Output of a DFT surrogate for possibly hypothetical materials (not calculations):

With ML-r2SCAN, we obtain for VZnW9C2 in No. 59 a plasma energy ħω_p of 3.87 eV.

Calculations on InHfCu6 in No. 38 with ML-r2SCAN yield a plasma energy ħω_p of 4.45 eV.

Calculations on Ga6Co2NiRu in No. 160 with ML-r²SCAN, from the Fermi surface yield a ⟨ωp⟩ of 3.78 eV.

Calculations on Y3RhB3 in Cmcm with ML-r2SCAN yield a plasma energy ħω_p of 2.70 eV.

Calculations on V2CrMn3 in No. 123 with ML-r2SCAN yield a plasma energy ħω_p of 4.43 eV.

With ML-r2SCAN, we obtain for Y2ScAg in No. 123 a plasma energy ħω_p of 2.92 eV.

With ML-r2SCAN, we obtain for La3Hf3Zn11Pd3 in No. 174 a plasma energy ħω_p of 2.51 eV.

With ML-r2SCAN, we obtain for Mg2Ni4As3P in P-4m2 a plasma energy ħω_p of 4.19 eV.

With ML-r2SCAN, we obtain for Sc18Ga6Ni4Sb3Pt24 in Imm2 a plasma energy ħω_p of 2.35 eV.

With ML-r2SCAN, we obtain for MnCu5Al2 in P4/mmm a plasma energy ħω_p of 5.88 eV.

With ML-r2SCAN, we obtain for SrIrGa2 in No. 63 a plasma energy ħω_p of 4.36 eV.

Calculations on Ca4Ni2In3 in C2/m with ML-r2SCAN yield a plasma energy ħω_p of 3.16 eV.

With ML-r2SCAN, we obtain for AuYPt2O2 in P-3m1 a plasma energy ħω_p of 4.62 eV.

With ML-r2SCAN, we obtain for Sr6InPd12Rh3 in No. 25 a plasma energy ħω_p of 2.51 eV.

Calculations on SrCaLa2Ni20 in No. 160 with ML-r2SCAN yield a plasma energy ħω_p of 2.49 eV.

Calculations on YAg2N2 in No. 51 with ML-r2SCAN yield a plasma energy ħω_p of 3.68 eV.

With ML-r2SCAN, we obtain for Ta6NbAl in No. 65 a plasma energy ħω_p of 4.21 eV.

With ML-r2SCAN, we obtain for V12CuGa3 in No. 47 a plasma energy ħω_p of 1.93 eV.

Calculations on Mg6CoSn2 in No. 189 with ML-r2SCAN yield a plasma energy ħω_p of 3.61 eV.

With ML-r2SCAN, we obtain for MgAg3In3 in No. 230 a plasma energy ħω_p of 6.19 eV.

Calculations on Mn4Fe8Ni4P3C in No. 10 with ML-r2SCAN yield a plasma energy ħω_p of 2.44 eV.

With ML-r2SCAN, we obtain for Ba6Hf2Mg6Nb in No. 99 a plasma energy ħω_p of 2.25 eV.

With ML-r²SCAN, from the Fermi surface, we obtain for GdHoP4Rh4 in No. 189 a ⟨ωp⟩ of 3.13 eV.

Calculations on Na2Ir2Mn3 in No. 12 with ML-r2SCAN yield a plasma energy ħω_p of 2.37 eV.

With ML-r2SCAN, we obtain for Ca3Th2Ge9Mo4N15 in No. 119 a plasma energy ħω_p of 1.85 eV.

Calculations on Y7Zr2Al3Ga3 in No. 160 with ML-r2SCAN yield a plasma energy ħω_p of 1.75 eV.

Calculations on La6BiP2Se3 in No. 8 with ML-r2SCAN yield a r2SCAN plasma frequency of 2.99 eV.

Calculations on MnGeIr2Pd24W2 in No. 156 with ML-r²SCAN, from the Fermi surface yield a ⟨ωp⟩ of 2.87 eV.

Calculations on TaCrFe4 in No. 164 with ML-r2SCAN yield a plasma energy ħω_p of 2.66 eV.

With ML-r2SCAN, we obtain for La3MnCo8 in No. 160 a plasma energy ħω_p of 2.34 eV.

Calculations on CoRh2Al3 in No. 123 with ML-r2SCAN yield a plasma energy ħω_p of 4.06 eV.

Calculations on ZrRh2Ag in No. 123 with ML-r2SCAN yield a plasma energy ħω_p of 4.35 eV.